Estimated by a model fitted to DFT

| formula | functional | work of separation (WoS) [J/m²] |
|---|---|---|
| Fd-3m ZrW2(111) on I4/mmm Pt2Si(101) | estimated r2SCAN+rVV10 | 4.2 |
| Pm-3m MgAu(111) on I4/mmm MoSi2(110) | estimated r2SCAN+rVV10 | 2.5 |